ML-HSE06+SOC gives ZnO/Mg0.375Cd0.0625Zn0.5625O on AlN(0001) (remark: this method failed a lab check) a CBO (Mg0.375Cd0.0625Zn0.5625O relative to ZnO) of 0.32 eV. ML-HSE06+SOC predicts that AlAs0.625P0.1875Sb0.1875/Si0.6875Ge0.3125 on GaAs(110) (remark: this method failed a lab check) has a CBO (Si0.6875Ge0.3125 relative to AlAs0.625P0.1875Sb0.1875) of -0.12 eV. ML-HSE06+SOC predicts that a GaAs0.75Sb0.25/GaP heterostructure, (001) orientation, at the in-plane lattice constant of GaAs (remark: this method failed a lab check) has a CBO (GaP relative to GaAs0.75Sb0.25) of -0.01 eV. ML-HSE06+SOC predicts that an In0.5625Al0.4375As0.4375P0.5625/Al0.5Ga0.5As0.9375P0.0625 heterostructure, (110) orientation, at the in-plane lattice constant of GaAs (remark: this method failed a lab check) has a CBO (Al0.5Ga0.5As0.9375P0.0625 relative to In0.5625Al0.4375As0.4375P0.5625) of 0.22 eV. ML-HSE06+SOC gives an In0.5Ga0.5As/In0.1875Al0.3125Ga0.5Sb heterostructure, (001) orientation, at the in-plane lattice constant of InP (remark: this method failed a lab check) a CBO (In0.1875Al0.3125Ga0.5Sb relative to In0.5Ga0.5As) of 0.85 eV. ML-HSE06+SOC gives an In0.125Ga0.875As/Cd0.5625Mg0.4375S heterostructure, (001) orientation, at the in-plane lattice constant of Cd0.5625Mg0.4375S (remark: this method failed a lab check) a CBO (Cd0.5625Mg0.4375S relative to In0.125Ga0.875As) of 0.19 eV. ML-HSE06+SOC predicts that an In0.125Al0.875As/GaAs heterostructure, (110) orientation, at the in-plane lattice constant of Ge (remark: this method failed a lab check) has a CBO (GaAs relative to In0.125Al0.875As) of -0.09 eV. ML-HSE06+SOC predicts that an Al0.1875Ga0.8125As/MgS0.8125Se0.1875 heterostructure, (001) orientation, at the in-plane lattice constant of InP (remark: this method failed a lab check) has a CBO (MgS0.8125Se0.1875 relative to Al0.1875Ga0.8125As) of 0.66 eV. ML-HSE06+SOC gives an AlAs0.25P0.75/GaAs0.625P0.375 heterostructure, (001) orientation, at the in-plane lattice constant of GaAs (remark: this method failed a lab check) a CBO (GaAs0.625P0.375 relative to AlAs0.25P0.75) of 0.45 eV. ML-HSE06+SOC predicts that In0.375Ga0.625As0.0625Sb0.9375/InP0.6875Sb0.3125 on InAs(110) (remark: this method failed a lab check) has a CBO (InP0.6875Sb0.3125 relative to In0.375Ga0.625As0.0625Sb0.9375) of -0.42 eV. ML-HSE06+SOC gives GaAs0.6875Sb0.3125/In0.0625Ga0.9375As on InP(001) (remark: this method failed a lab check) a CBO (In0.0625Ga0.9375As relative to GaAs0.6875Sb0.3125) of -0.14 eV. ML-HSE06+SOC gives GaAs0.4375P0.5625/GaAs0.125P0.875 on GaP(001) (remark: this method failed a lab check) a CBO (GaAs0.125P0.875 relative to GaAs0.4375P0.5625) of 0.01 eV. ML-HSE06+SOC gives In0.3125Ga0.6875As0.1875P0.8125/Hg0.3125Cd0.6875S on InP(001) (remark: this method failed a lab check) a CBO (Hg0.3125Cd0.6875S relative to In0.3125Ga0.6875As0.1875P0.8125) of -0.67 eV. ML-HSE06+SOC predicts that an In0.0625Ga0.9375P/Zn0.0625Mg0.9375S heterostructure, (001) orientation, at the in-plane lattice constant of GaAs (remark: this method failed a lab check) has a CBO (Zn0.0625Mg0.9375S relative to In0.0625Ga0.9375P) of 0.41 eV. ML-HSE06+SOC predicts that InAs/MgSe on InP(110) (remark: this method failed a lab check) has a CBO (MgSe relative to InAs) of 1.13 eV. ML-HSE06+SOC gives an InAs/Al0.75Ga0.25P heterostructure, (110) orientation, at the in-plane lattice constant of GaAs (remark: this method failed a lab check) a CBO (Al0.75Ga0.25P relative to InAs) of 0.58 eV. ML-HSE06+SOC gives Al0.1875Ga0.8125Sb/InAs on Ge(110) (remark: this method failed a lab check) a CBO (InAs relative to Al0.1875Ga0.8125Sb) of -0.50 eV. ML-HSE06+SOC gives an In0.625Al0.375P/Ge heterostructure, (110) orientation, at the in-plane lattice constant of Si0.125Ge0.875 (remark: this method failed a lab check) a CBO (Ge relative to In0.625Al0.375P) of -0.15 eV. ML-HSE06+SOC predicts that a Zn0.1875Cd0.8125Te/Cd0.8125Mg0.1875Te heterostructure, (001) orientation, at the in-plane lattice constant of InSb (remark: this method failed a lab check) has a CBO (Cd0.8125Mg0.1875Te relative to Zn0.1875Cd0.8125Te) of 0.11 eV. ML-HSE06+SOC predicts that an Al0.9375Ga0.0625As0.5P0.5/AlAs heterostructure, (001) orientation, at the in-plane lattice constant of In0.375Ga0.625As (remark: this method failed a lab check) has a CBO (AlAs relative to Al0.9375Ga0.0625As0.5P0.5) of 0.21 eV. ML-HSE06+SOC gives a Hg0.125Mg0.875S/Si0.125Ge0.875 heterostructure, (001) orientation, at the in-plane lattice constant of Si0.75Ge0.25 (remark: this method failed a lab check) a CBO (Si0.125Ge0.875 relative to Hg0.125Mg0.875S) of 0.10 eV. ML-HSE06+SOC predicts that a Si0.8125Ge0.1875/AlAs heterostructure, (001) orientation, at the in-plane lattice constant of Ge (remark: this method failed a lab check) has a CBO (AlAs relative to Si0.8125Ge0.1875) of 0.54 eV. ML-HSE06+SOC predicts that an InAs/In0.5625Al0.125Ga0.3125As heterostructure, (001) orientation, at the in-plane lattice constant of GaSb (remark: this method failed a lab check) has a CBO (In0.5625Al0.125Ga0.3125As relative to InAs) of 0.19 eV. ML-HSE06+SOC predicts that an Al0.6875Ga0.3125As0.6875P0.3125/In0.375Al0.625P heterostructure, (001) orientation, at the in-plane lattice constant of InP (remark: this method failed a lab check) has a CBO (In0.375Al0.625P relative to Al0.6875Ga0.3125As0.6875P0.3125) of -0.02 eV. ML-HSE06+SOC gives a GaN/In0.0625Al0.3125Ga0.625N heterostructure, (0001) orientation, at the in-plane lattice constant of In0.0625Al0.9375N (remark: this method failed a lab check) a CBO (In0.0625Al0.3125Ga0.625N relative to GaN) of 0.14 eV. ML-HSE06+SOC predicts that a Zn0.4375Mg0.5625Se/Hg0.3125Zn0.6875S0.5625Se0.4375 heterostructure, (001) orientation, at the in-plane lattice constant of ZnSe (remark: this method failed a lab check) has a CBO (Hg0.3125Zn0.6875S0.5625Se0.4375 relative to Zn0.4375Mg0.5625Se) of -0.91 eV. ML-HSE06+SOC predicts that an In0.4375Ga0.5625As/GaAs0.3125P0.6875 heterostructure, (001) orientation, at the in-plane lattice constant of InP (remark: this method failed a lab check) has a CBO (GaAs0.3125P0.6875 relative to In0.4375Ga0.5625As) of 0.40 eV. ML-HSE06+SOC gives InP/Al0.25Ga0.75As on GaAs(110) (remark: this method failed a lab check) a CBO (Al0.25Ga0.75As relative to InP) of 0.32 eV. ML-HSE06+SOC gives an AlAs0.25P0.75/Al0.125Ga0.875As0.625P0.375 heterostructure, (110) orientation, at the in-plane lattice constant of GaAs (remark: this method failed a lab check) a CBO (Al0.125Ga0.875As0.625P0.375 relative to AlAs0.25P0.75) of 0.34 eV. ML-HSE06+SOC predicts that a Ge/Al0.3125Ga0.6875As0.4375P0.5625 heterostructure, (001) orientation, at the in-plane lattice constant of In0.4375Al0.5625As (remark: this method failed a lab check) has a CBO (Al0.3125Ga0.6875As0.4375P0.5625 relative to Ge) of 0.31 eV. ML-HSE06+SOC gives In0.6875Al0.3125As0.75Sb0.25/In0.4375Al0.5625As0.75Sb0.25 on InP(001) (remark: this method failed a lab check) a CBO (In0.4375Al0.5625As0.75Sb0.25 relative to In0.6875Al0.3125As0.75Sb0.25) of 0.34 eV. ML-HSE06+SOC gives an In0.125Al0.875As0.3125P0.6875/Al0.3125Ga0.6875As heterostructure, (001) orientation, at the in-plane lattice constant of GaAs (remark: this method failed a lab check) a CBO (Al0.3125Ga0.6875As relative to In0.125Al0.875As0.3125P0.6875) of 0.34 eV.